# ML estimates for materials that may not exist (not first-principles results)

Calculations on C7H12Ag3N3O6P (P-1) with ML-r²SCAN+rVV10 shifted to the HSE06 gap yield a threshold energy for direct absorption of 10 per micrometer of 4.18 eV.
Calculations on Fr2Al3InSiP6 (I4mm) with ML-r²SCAN yield a cohesion energy of 3.64 eV per atom.
Calculations on GaV2MoO6 (P1) with ML-r²SCAN + spin-orbit coupling yield an energy separation of the spin-split valence bands of 1.51 meV.
With ML-r²SCAN+rVV10, we obtain for Tl3TaS2 (P-3) a T_vis of a 10 nm film of 37.0 %.
Calculations on Mg5TaMo3Pd6W4 (Pbam) with ML-r²SCAN yield a minimum unscreened plasma frequency of 2.26 eV.
With ML-r²SCAN, we obtain for Ca7Al20Pt7Au7 (P63/mcm) a Poisson's coefficient ν of 0.280.
With ML-r²SCAN+U, we obtain for YBiNi2O6 (R3) a mh* along c of 6.0 mₑ.
Calculations on Au2InSn (P4) with ML-r²SCAN yield a (ρλ)_max (worst transport axis) of 13.5 ×10⁻¹⁶ Ω m².
Calculations on ZnPtSe3 (P21/m) with ML-r²SCAN+rVV10 yield a Young's modulus E of 55 GPa.
With ML-r²SCAN+rVV10 and r²SCAN, we obtain for Ba3Te2S (P3m1) a highest longitudinal piezoelectric constant e of 0.18 C/m².
With ML-r²SCAN, we obtain for CaFeMgP2 (P4/nmm) a maximum local magnetic moment of 2.82 μB.
Calculations on Hf3GaFe3Sn3Ir2 (R-3) with ML-r²SCAN yield a D_calc of 12.2 g/cc.